Values estimated by a neural network for possibly hypothetical materials (not simulated directly).

We ran ML-RPBE on the (130) facet of La$_3$Pd$_2$Sn$_3$ (Cmcm, orthorhombic) and found that its E$_{ads}$ of OH (RPBE) is -1.58 eV. When the (112) surface of VAg6Al (P4/mmm) is calculated with an ML model of the study of adsorption in HSE06 (starting from r²SCAN's structures), the CO adsorption energy (HSE06) is -1.07 eV. We ran ML-r2SCAN on the (100) surface of Ca4NaO (Cmcm) and found that its E$_{ads}$(H) from r2SCAN is -0.85 eV. We ran ML-RPBE on the (010) facet of Cu$_2$AgGeS$_4$ (Pmn2$_1$, orthorhombic) and found that its energy of hydrogen adsorption with the revised Perdew–Burke–Ernzerhof (RPBE) functional is 0.05 eV.